Estimated by a model fitted to DFT

A complex of a Se_O substitution and a tin atom occupying a hafnium site in monoclinic HfO2 was studied in ML-estimated HSE06, where its binding energy (positive if they attract) (Se_O(+8) + Sn_Hf(0) → Se_O–Sn_Hf(+8)) equals -0.03 eV.